Machine-learning estimates, not calculations

monoclinic ZrO2, substitutional C on the Zr site and Sb occupying one Zr site on neighbouring sites by ML-HSE06 (remark: shallow levels aren't counted) -> +3/+2 level below the conduction band minimum 4.91 eV
rutile SnO2, Br-on-O substitution next to substitutional C on the O site by ML-estimated HSE06 (remark: shallow levels aren't counted) -> ε(+7/+5) measured down from the conduction band edge 2.03 eV
zinc-blende InP (space group F-43m), nearest-neighbor pair of a Na atom at an interstitial site and a vacancy on the In site by ML-predicted HSE06 (remark: shallow levels aren't counted) -> distance of the +1/0 level below the conduction band 1.16 eV
hafnon (HfSiO4), C_O substitutional defect and the P-on-Si substitution on neighbouring sites by surrogate HSE06 (remark: shallow levels aren't counted) -> distance of the -3/-5 level below the conduction band 0.06 eV
rhombohedral LaAlO3, substitutional Ni on the Al sublattice beside a N_O substitution by ML-HSE06 (remark: shallow levels aren't counted) -> 0/-1 thermodynamic level below the CBM 3.28 eV
monoclinic HfO2, Li on Hf's site next to Sr on Hf's site by estimated HSE06 (remark: shallow levels aren't counted) -> CBM-referenced depth of ε(-3/-5) 3.03 eV
BN (space group F-43m), Si on B's site next to interstitial Co by ML-HSE06 (remark: shallow levels aren't counted) -> +1/0 level below the conduction band minimum 1.87 eV
anatase TiO2, K_i-O_i pair by ML-predicted HSE06 (remark: shallow levels aren't counted) -> CBM-referenced depth of ε(+1/-1) 0.98 eV
α-Al2O3, nearest-neighbor pair of a Cl atom at an interstitial site and Ta in place of one Al atom by ML-predicted HSE06 (remark: shallow levels aren't counted) -> -1/-2 thermodynamic level below the CBM 0.4 eV
wurtzite AlN, Li on Al's site next to interstitial N by surrogate HSE06 (remark: shallow levels aren't counted) -> charge transition level (+3/+2) below the conduction band minimum 5.48 eV
diamond-cubic Ge (space group Fd-3m), Li substituting for Ge immediately neighbouring one B atom in place of a host Ge atom by surrogate HSE06 (remark: shallow levels aren't counted) -> charge transition level (0/-1) below the conduction band minimum 0.73 eV
In0.5Ga0.5As, with In and Ga in alternate (001) planes (the real alloy is mostly random), nearest-neighbor pair of tin on the indium site and a fluorine atom occupying an arsenic site by estimated HSE06 (remark: shallow levels aren't counted) -> transition level below conduction band (+1/-1) 0.01 eV
zinc-blende SiGe, complex of Sb substituting for Si and a Co_i interstitial, an ordered alloy by ML-HSE06 (remark: shallow levels aren't counted) -> ε(+2/+1) measured down from the conduction band edge 0.43 eV
bixbyite In2O3, Si_O-Sn_In pair by estimated HSE06 (remark: shallow levels aren't counted) -> charge transition level (+1/0) below the conduction band minimum 0.64 eV
4H-SiC, F on C's site next to Sb on C's site by surrogate HSE06 (remark: shallow levels aren't counted) -> distance of the +2/+1 level below the conduction band 0.87 eV
wurtzite ZnO, nearest-neighbour configuration of a single S atom replacing O and an interstitial Cr atom by ML-predicted HSE06 (remark: shallow levels aren't counted) -> +2/+1 transition level relative to the CBM (downward) 1.05 eV
tetragonal SrTiO3, Al_Ti-Fe_Ti pair by ML-predicted HSE06 (remark: shallow levels aren't counted) -> transition level below conduction band (+2/+1) 3.04 eV
wurtzite GaN, complex of In on the Ga site and a Ga vacancy by ML-HSE06 (remark: shallow levels aren't counted) -> -1/-2 level below the conduction band minimum 1.35 eV
MgO (space group Fm-3m), nearest-neighbour configuration of Sn occupying one Mg site and substitutional Cl on the O site by ML-predicted HSE06 (remark: shallow levels aren't counted) -> 0/-1 level below the conduction band minimum 0.25 eV
quartz-type GeO2, O_i interstitial beside Mg at a Ge site by surrogate HSE06 (remark: shallow levels aren't counted) -> -1/-2 level below the conduction band minimum 1.57 eV
sinoite (Si2N2O), first-neighbour pair formed by the F-on-N substitution and Ag substituting for Si by ML-predicted HSE06 (remark: shallow levels aren't counted) -> -1/-2 level below the conduction band minimum 2.92 eV
crystalline InGaZnO4, with Ga and Zn ordered in rows, Ge_Zn-Ti_Zn complex by surrogate HSE06 (remark: shallow levels aren't counted) -> transition level below conduction band (+4/+2) 0.13 eV
alpha-quartz SiO2, nearest-neighbor pair of an extra, interstitial carbon atom and beryllium on the silicon site by surrogate HSE06 (remark: shallow levels aren't counted) -> +2/+1 level below the conduction band minimum 7.12 eV